# Approximate values from a learned model for real and hypothetical materials (not calculations)

When the β-AlIn0.5Ga0.5O3/β-In0.5Ga1.5O3 interface on β-Ga2O3(001) is calculated with an ML model of a dielectric-dependent hybrid with spin–orbit coupling (remark: this method failed a lab check), the electron barrier from the first layer into the second is -0.44 eV. When the β-Al0.75In0.5Ga0.75O3/β-Al0.25In0.25Ga1.5O3 interface on β-Al1.25Ga0.75O3(001) is calculated with an ML model of a dielectric-dependent hybrid with spin–orbit coupling (remark: this method failed a lab check), the electron barrier from the first layer into the second is 0.04 eV. When the PbTiO3/SrZrO3 interface on NaTa0.25Sb0.75O3(001) is calculated with an ML model of a dielectric-dependent hybrid with spin–orbit coupling (remark: this method failed a lab check), the electron barrier from the first layer into the second is 1.95 eV. We ran an ML model of a dielectric-dependent hybrid with spin–orbit coupling on the PbTiO3/LaScO3 interface on BiScO3(001) (remark: this method failed a lab check) and found that its electron barrier from the first layer into the second is 2.75 eV. When the LaScO3/Sr0.5Pb0.5TiO3 interface on SrHfO3(001) is calculated with an ML model of a dielectric-dependent hybrid with spin–orbit coupling (remark: this method failed a lab check), the electron barrier from the first layer into the second is -2.64 eV. We ran an ML model of a dielectric-dependent hybrid with spin–orbit coupling on the LaScO3/YGa0.25Lu0.75O3 interface on YAl0.5Sc0.5O3(001) (remark: this method failed a lab check) and found that its electron barrier from the first layer into the second is 0.12 eV. We ran an ML model of a dielectric-dependent hybrid with spin–orbit coupling on the BiScO3/Ba0.5Sr0.5TiO3 interface on KTaO3(001) (remark: this method failed a lab check) and found that its electron barrier from the first layer into the second is -0.86 eV. We ran an ML model of a dielectric-dependent hybrid with spin–orbit coupling on LaLuO3/NaSbO3 on SrZrO3(001) (remark: this method failed a lab check) and found that its electron barrier from the first layer into the second is -4.04 eV. When the SrZrO3/LaAl0.5In0.5O3 interface on SrTiO3(001) is calculated with an ML model of a dielectric-dependent hybrid with spin–orbit coupling (remark: this method failed a lab check), the electron barrier from the first layer into the second is 0.85 eV. When the K0.5Na0.5TaO3/LaAl0.5Y0.5O3 interface on SrSnO3(001) is calculated with an ML model of a dielectric-dependent hybrid with spin–orbit coupling (remark: this method failed a lab check), the electron barrier from the first layer into the second is 2.86 eV. When K0.5Na0.5NbO3/BaZr0.25Ti0.75O3 on SrTiO3(001) is calculated with an ML model of a dielectric-dependent hybrid with spin–orbit coupling (remark: this method failed a lab check), the electron barrier from the first layer into the second is 0.42 eV. We ran an ML model of a dielectric-dependent hybrid with spin–orbit coupling on the SrHfO3/Sr0.5Pb0.5ZrO3 interface on AcGaO3(001) (remark: this method failed a lab check) and found that its electron barrier from the first layer into the second is -0.92 eV.